Estimates, from a fitted model

compound | ML-estimated bandgap [eV]
AlLiCd2Se4: 2.8
MoS0.15Se1.85: 1.5
CuVLiS4: 0.8
Cs3Sb0.63Bi1.37Cl9: 2.9
K0.01Na1.99Ga2GeS6: 3.3
Si0.01Ge0.99: 0.72
ZnCaSeO: 3.5
Al0.7Mn0.3N: 3.1